LaBe13 in Fm-3c, #226 by ML-DFT (r2SCAN) → lowest-energy plasmon 16 eV